A fitted model's guesses for possibly hypothetical materials (not simulated directly)

With ML-r2SCAN, we obtain for the Ag_Sc + Sc_Ag antisite pair in Sc6RhAg5 (Cmmm) (charge: 0) an energy cost of swapping two nearby atoms of 1.00 eV.